Q: What does ML-r2SCAN give for LaPt4Te3Ti (space group Cmm2)?
A: The volume-specific absorption cross-section σ_abs/V of a small sphere in H₂O (700–1350 nm) is 4.1 μm²/μm³.

Task: estimate the ML-r2SCAN result for Ba4Zr2Sc4SO (space group P1).
Answer: volume-specific absorption cross-section σ_abs/V of a small sphere in H₂O (700–1350 nm) 6.9 μm²/μm³